Learned estimates of DFT results for possibly hypothetical materials (not first-principles results).

According to ML-HSE06 + SOC, the junction between In0.25Al0.625Ga0.125As0.625P0.375 and In0.0625Al0.625Ga0.3125As, coherently strained to (001)-oriented Al0.75Ga0.25As (remark: this method failed a lab check) has a hole barrier from the first layer into the second of -0.15 eV.
According to ML-r2SCAN+rVV10, amorphous S39Se28Sb21Si12 (remark: a learned potential made the glass) has a formation energy of -0.33 eV/atom.
According to ML-r2SCAN, Zn3Ga4 (No. 139) has a shear modulus of 16.1 GPa.
According to ML-r2SCAN, V3AgO8 (No. 164) has a mean electron mass of 1.65 electron masses.
At the ML-r2SCAN level, InGaP2(001) covered by RhGa shows an interface energy of 0.85 J/m².
According to ML-r2SCAN+rVV10, C6H5N2NaO6 (No. 5) has a shear modulus of 9.6 GPa.
According to ML-HSE06, on the structure from r2SCAN+U, Co2Zn2O5 (No. 33) has an electronic permittivity of 5.03.
At the ML-HSE06 level, Ag3CuAlAs3S8 (No. 15) shows an electronic permittivity of 6.88.
According to ML-r2SCAN, the (100) surface of TmTl2VTeO10 (I41/amd) has a surface energy of 0.67 J/m².
At the ML-r2SCAN with HSE06's shift level, amorphous Al2O3-SiO2-CaO (30.7 mol% Al2O3 and 23.5 mol% CaO, balance SiO2) (remark: a learned potential made the glass; this method failed a lab check) shows a predicted Tauc gap of 6.25 eV.
According to ML-r2SCAN, ordered Ta0.8Nb0.2(231) (No. 87) has a surface energy of 2.68 J/m².
According to ML-r2SCAN, a neutral Pt vacancy in Pd2Pt (Pnma) (Pt-rich) has a defect formation energy of 1.13 eV.
At the ML-HSE06 level, MgBi2BaSe5 (No. 140) shows a predicted band gap of 1.22 eV.
At the ML-r2SCAN level, AuLiF4 (No. 140) shows an energy of formation of -1.92 eV per atom.
At the ML-r2SCAN+rVV10 with HSE06 band edges level, ScN(100) (Fm-3m) on AlInAs2(112) (P-4m2) [zincblende (110)] shows a valence offset (film less substrate) of -0.31 eV.
According to ML-r2SCAN+rVV10, WSeS (P63mc) has a hole mass of 0.76 m_e.